Output of a DFT surrogate for known or invented materials (not first-principles results).

Compound & Symmetry & Method & Result \\
\hline
YN(100) (Fm-3m)/MgS(100) (Fm-3m) heterojunction & - & ML-r²SCAN+rVV10 with HSE06 band edges & valence band offset ΔE$_v$ (positive if lower in MgS) 1.0 eV \\
Y3Pd2Ag2 & Cmmm & ML-r2SCAN & free-carrier plasma frequency 4.0 eV \\